GaAs0.3125P0.5Sb0.1875/Al0.0625Ga0.9375As0.8125Sb0.1875 on GaAs(001); ML-HSE06 + SOC (remark: this method failed a lab check); electron barrier from GaAs0.3125P0.5Sb0.1875 into Al0.0625Ga0.9375As0.8125Sb0.1875 -0.24 eV
amorphous Y–Hf–Ta–O (14.7 at.% Y, 10.3 at.% Hf, 9.2 at.% Ta and 65.8 at.% O); ML-r2SCAN (remark: a learned potential made the glass); static k value 19.6
beta-Zr2N2S; ML-r2SCAN; shear elastic modulus 81 GPa
LiLa4AgO8 (Cmmm); ML-r2SCAN; me* 1.31 m_e
a-SiO2/(Ga,Ti)Ox/a-HfO2 (Ga:Ti = 75:25 in the interlayer); ML-r2SCAN (remark: a learned potential made the glass; this method failed a lab check; the HfO2 is largely crystalline); threshold voltage shift ΔVth 0.108 V
BAlO3 (#62); ML-r2SCAN; me* 1.17 m_e
amorphous InGeO (atomic ratio In:Ge:O = 5:41:54); ML-r2SCAN+rVV10 (remark: a learned potential made the glass); Young's modulus 63 GPa
TiFeRuSi(100) slab (#216), from the bulk band edges; ML-HSE06; ionization potential 3.66 eV
amorphous Si35C34H16O15 at 1.880 g/cm³; ML-r2SCAN (remark: a learned potential made the glass); static k value 6.12
Sc4RhPd5 (#12); ML-r2SCAN; formation energy per atom -0.88 eV atom⁻¹
AlSiSb (#2), Al vacancy (V(Al)); ML-r2SCAN with HSE06 band edges (remark: further charges may be stable); donor level (+/0) above Ev 0.21 eV
K(110) deposited on YF3(010); ML-r2SCAN+rVV10 with HSE06 band edges; n-type barrier height 1.89 eV
FeP2(101) grown on AlTaO4(010); ML-r2SCAN+rVV10 (remark: this method failed a lab check); work of separation 1.13 J/m2
ScCu on Si(001); ML-r2SCAN; specific interfacial energy -0.60 J/m2
Sm2In4S9(101) slab (#11); ML-r2SCAN+rVV10 (remark: 4f levels left out); ionization potential 5.88 eV
Mn(BH4)2 (#71); ML-r2SCAN; me* 2.46 m_e
LiBa2Hf(TaO4)3 (P63); ML-r2SCAN; bulk modulus B 107 GPa
C26H36Sr2S2 (#2); ML-r2SCAN+rVV10; me* 3.9 m_e
monolayer h-BN on Bi(0001); ML-r2SCAN+rVV10; work of separation without relaxation 0.23 J/m2
CsScBr4 (#2); ML-HSE06; estimated bandgap energy 4.40 eV
Sc(10-10) contact to 1L HfS2; ML-r2SCAN+rVV10 with HSE06 band edges (remark: this method failed a lab check); n-type barrier height 0.46 eV
Ce2PuS6 (#71), Ce diffusion via vacancies, ion charge: 1, path: the easiest; ML-r2SCAN on a learned potential's paths; migration barrier Em 1.99 eV
amorphous In68Zn17Ga15 oxide; ML-r2SCAN+rVV10 (remark: a learned potential made the glass); Young's modulus 107 GPa
Y3Ge4(001) contact to rhombohedral LaAlO3(01-12); ML-r2SCAN+rVV10 with HSE06 band edges (remark: this method failed a lab check); n-type barrier height 1.83 eV